ML estimates for materials that may not exist (not first-principles results)

crystal & space group & case & functional & remark & result \\
\hline
TbVSi & P4/nmm & (103) surface & ML-r2SCAN meta-GGA & - & vacuum work function 3.60 eV \\
(100)-oriented Ag2Au3La4 surface & Aea2 & - & ML-r2SCAN meta-GGA & - & vacuum work function 3.10 eV \\
CuZn (110) on top of CaZrO3 (001) (orthorhombic perovskite structure) & - & - & ML-r2SCAN+rVV10 with HSE06 band edges & - & n-type barrier height 1.93 eV \\
BeP2 & I41/a & - & ML-r2SCAN meta-GGA & - & direction-averaged phonon thermal conductivity of the isotopically pure crystal at 300 K from the Boltzmann transport equation with r2SCAN 86 W/mK \\
W5Si3 (110) grown on CdP2 (010) & - & - & ML-r2SCAN+rVV10 & this method failed a lab check & ideal work of separation 2.23 J m-2 \\
SrCu2Si2O7 & Pnma & - & ML-HSE06 hybrid DFT & - & electronic part of the relative permittivity (εel) 3.06 \\
glassy Y0.55In0.41Si0.04O1.52 & - & - & ML-r2SCAN+rVV10 & a learned potential made the glass & E 107 GPa \\
CaMg6ScSe6Te4Y & Pnma & - & ML-r2SCAN, quasi-harmonic to first order & - & r²SCAN orientation-averaged coefficient of linear thermal expansion at 300 K 12.9 ppm/K \\